Estimated by a model fitted to DFT

* P63/m Nb3Te4(10-10) on Pm-3m RuAl(110): ML-r2SCAN+rVV10 work of separation 1.9 J/m²
* bcc Na(110)/rhombohedral Ni3S2(21-31) interface: ML-r2SCAN+rVV10 work of separation 1.5 J/m²
* Ibam Ti6Ge5(010) on P4/mbm YB4(001): ML-r2SCAN+rVV10 work of separation 3.3 J/m²
* tetragonal MoSi2(001)/cubic CsHgF3(110) interface: ML-r2SCAN+rVV10 (remark: this method failed a lab check: work of separation) work of separation 2.6 J/m²
* γ′-Cu3Al(100)/tetragonal VNi3(112) interface: ML-r2SCAN+rVV10 work of separation 4.5 J/m²
* P63/mmc CuS(0001) on P63/mmc Pt2Si3(0001): ML-r2SCAN+rVV10 work of separation 2.6 J/m²
* hexagonal YCu5(10-10)/orthorhombic BaBr2(100) interface: ML-r2SCAN+rVV10 (remark: this method failed a lab check: work of separation) work of separation 0.6 J/m²
* Pnma Cr3C2(001) on P63/mcm Zr5Ge3(10-10): ML-r2SCAN+rVV10 work of separation 4.2 J/m²